Estimates, from a fitted model

For each compound: ML-estimated unit-cell parameter a [Å]; ML-estimated volume per atom [Å³ per atom]
hexagonal LaSr$_{3}$AsO$_{3}$ (P6$_{3}$/mmc, hexagonal) | 4.656 21.5
rhombohedral CrMnK$_{3}$S$_{8}$ (R3m, rhombohedral) | 10.27 24.8
Sr5Fe3F19 (I4cm) | 7.72 14.12
trigonal Rb$_{2}$Ge$_{3}$MoO$_{9}$ (P$\bar{3}$c1, trigonal) | 9.01 15.36
cubic Fe$_{0.92}$Ga$_{0.08}$Pd$_{3}$ (Pm$\bar{3}$m, cubic) | 3.909 14.21
Sr2LiTcO6 (Fm-3m) | 6.54 12.18
rhombohedral OsLa$_{6}$NaCl$_{12}$ (R$\bar{3}$, rhombohedral) | 13.60 29.8
rhombohedral Co$_{4}$MnSi$_{3}$ (R$\bar{3}$m, rhombohedral) | 5.035 11.21
GaSn3Te6As (R-3m) | 4.786 29.9
hexagonal Cu$_{0.08}$Co$_{0.92}$NiGe (P6$_{3}$/mmc, hexagonal) | 3.880 11.83
tetragonal CuSr$_{2}$SeO$_{6}$ (I4/m, tetragonal) | 5.377 12.40
tetragonal CePt$_{3}$B$_{0.21}$Si$_{0.79}$ (P4mm, tetragonal) | 4.402 17.38
tetragonal Sr$_{3}$Lu$_{2}$H$_{2}$O$_{5}$ (I4/mmm, tetragonal) | 4.030 14.57
trigonal CaNa$_{2}$SrP$_{2}$O$_{8}$ (P$\bar{3}$m1, trigonal) | 5.806 12.64
cubic Mn$_{17}$Ba$_{12}$S$_{29}$ (F$\bar{4}$3m, cubic) | 6.48 23.8
cubic AuAlYb (F$\bar{4}$3m, cubic) | 7.39 20.8
trigonal Ge$_{1.328}$Si$_{0.6}$Sn$_{1.82}$Te$_{4.64}$Pb$_{0.613}$ (P$\bar{3}$m1, trigonal) | 5.971 30.4
Gd0.33Ce0.67Ni3 (P63/mmc) | 5.085 14.67
cubic Ni$_{0.8}$Cu$_{0.2}$Fe$_{2}$O$_{4}$ (Fd$\bar{3}$m, cubic) | 8.10 10.42
YCu2Cr2Ta2O4 (I4/mmm) | 3.763 12.52
cubic Au$_{0.15}$Cu$_{0.1425}$Ni$_{0.0075}$Te$_{0.7}$ (Pm$\bar{3}$m, cubic) | 5.284 26.7
hexagonal Cd$_{0.95}$Hg$_{0.05}$S (P6$_{3}$mc, hexagonal) | 4.137 25.1
Sr3KNb2O9 (P63/mmc) | 5.977 15.48
tetragonal Mn$_{2}$Nd$_{2}$GeO$_{7}$ (P$\bar{4}$2$_{1}$m, tetragonal) | 7.82 13.11